Machine-learning estimates, not calculations

At the ML-estimated r2SCAN+rVV10 level, the F-43m copper(I) bromide (110)/Pm-3m potassium magnesium fluoride (110) interface shows a work of separation W_sep of 0.38 J/m². According to ML-estimated r2SCAN+rVV10, the Pm-3m lanthanum hexaboride (111)/R-3m antimony(0001) interface has a work of separation W_sep of 0.59 J/m². According to ML-estimated r2SCAN+rVV10, Pm-3m MgAg(100) on Fm-3m Li2Te(111) (remark: this method failed a lab check: work of separation) has a work of separation W_sep of 0.61 J/m². At the ML-estimated r2SCAN+rVV10 level, the P-3m1 silver subfluoride (10-10)/I41/amd zirconium silicate (110) interface (remark: this method failed a lab check: work of separation) shows a work of separation W_sep of 1.23 J/m². At the ML-estimated r2SCAN+rVV10 level, the I4/m Ta4N5(100)/P-3m1 SrMg2As2(10-11) interface (remark: this method failed a lab check: work of separation) shows a work of separation W_sep of 1.3 J/m². At the ML-estimated r2SCAN+rVV10 level, Cmcm FeAl6(001) on P63/mcm Y5Si3(10-10) shows a work of separation W_sep of 2.63 J/m². According to ML-estimated r2SCAN+rVV10, Fm-3m K2PtCl6(110) on Pn-3m SiC2N4(110) has a work of separation W_sep of 0.68 J/m². According to ML-estimated r2SCAN+rVV10, YLF(112) (scheelite type) covered by cerium(001) (remark: this method failed a lab check: a work of adhesion's change between two substrates) has a work of separation W_sep of 0.79 J/m². According to ML-estimated r2SCAN+rVV10, the Pmmn Cu3Al(001)/I4/mmm VNi3(101) interface has a work of separation W_sep of 3.98 J/m². According to ML-estimated r2SCAN+rVV10, the Pm-3m ruthenium aluminide (100)/F-43m zinc sulfide (100) interface (remark: this method failed a lab check: work of separation) has a work of separation W_sep of 2.71 J/m². According to ML-estimated r2SCAN+rVV10, Pm-3m ScPt(110) on Pa-3 PdSb2(111) has a work of separation W_sep of 2.18 J/m². According to ML-estimated r2SCAN+rVV10, Fddd TiGe2(010) on P63/mmc La(0001) has a work of separation W_sep of 2.35 J/m². According to ML-estimated r2SCAN+rVV10, the C2/m yttrium disilicate (110)/P-43m copper tantalum selenide (110) interface has a work of separation W_sep of 0.62 J/m². At the ML-estimated r2SCAN+rVV10 level, the Pm-3m LuMg(100)/Pnma SrCaGe(100) interface (remark: this method failed a lab check: work of separation) shows a work of separation W_sep of 1.12 J/m². According to ML-estimated r2SCAN+rVV10, the P6222 niobium disilicide (10-10)/P6/mmm NbAu2(10-11) interface has a work of separation W_sep of 3.21 J/m². According to ML-estimated r2SCAN+rVV10, Fm-3m LaTe(100) on I4/mmm K2MgH4(001) (remark: this method failed a lab check: work of separation) has a work of separation W_sep of 0.35 J/m². At the ML-estimated r2SCAN+rVV10 level, P63/mmc V2AlC(0001) on R-3m Ti8C5(01-12) shows a work of separation W_sep of 4.15 J/m². At the ML-estimated r2SCAN+rVV10 level, the Im-3m iron(110)/Pm-3n trivanadium silicide (100) interface shows a work of separation W_sep of 4.85 J/m². According to ML-estimated r2SCAN+rVV10, the P63/mmc rhenium(10-10)/P63/mmc Mo2GaC(0001) interface has a work of separation W_sep of 5.92 J/m². According to ML-estimated r2SCAN+rVV10, Pm-3m ScRh3(100) on R-3m LiCoO2(10-14) (remark: this method failed a lab check: work of separation) has a work of separation W_sep of 3.17 J/m². According to ML-estimated r2SCAN+rVV10, the Fm-3m iridium(110)/Pnnm platinum dioxide (010) interface (remark: this method failed a lab check: work of separation) has a work of separation W_sep of 3.4 J/m². According to ML-estimated r2SCAN+rVV10, the F-43m YNiBi(100)/Fd-3m germanium(100) interface has a work of separation W_sep of 1.83 J/m². At the ML-estimated r2SCAN+rVV10 level, Fm-3m Na2S(110) on R-3m RbHoSe2(10-14) shows a work of separation W_sep of 0.6 J/m². According to ML-estimated r2SCAN+rVV10, the Pnma thallium(III) fluoride (101)/Fm-3m ceria(111) interface has a work of separation W_sep of 1.54 J/m². According to ML-estimated r2SCAN+rVV10, the Pbam Ru5Si3(100)/Fm-3m iridium(100) interface has a work of separation W_sep of 5.42 J/m². According to ML-estimated r2SCAN+rVV10, the P21/c strontium pyroborate (100)/Pca21 cobalt sulfarsenide (120) interface has a work of separation W_sep of 0.71 J/m². At the ML-estimated r2SCAN+rVV10 level, the R-3m diyttrium carbide (0001)/I41/amd Mg2NF(101) interface (remark: this method failed a lab check: work of separation) shows a work of separation W_sep of 1.06 J/m². At the ML-estimated r2SCAN+rVV10 level, the P21/m tantalum trisulfide (10-1)/R-3m thorium(IV) nitride (0001) interface (remark: this method failed a lab check: work of separation) shows a work of separation W_sep of 0.61 J/m². According to ML-estimated r2SCAN+rVV10, Fm-3m Al(100) on Fm-3m YP(100) has a work of separation W_sep of 1.12 J/m². According to ML-estimated r2SCAN+rVV10, Fd-3m YNi2(111) on P63/mmc Cr2AlC(0001) has a work of separation W_sep of 3.73 J/m². At the ML-estimated r2SCAN+rVV10 level, TaN-terminated tantalum nitride (11−21) (ε-TaN structure) covered by silver(111) (remark: this method has passed no lab check, and failed one on pairs that react) shows a work of separation W_sep of 2.01 J/m². At the ML-estimated r2SCAN+rVV10 level, the Pnma strontium hafnate (010)/R-3m NaInSe2(10-14) interface shows a work of separation W_sep of 1.07 J/m².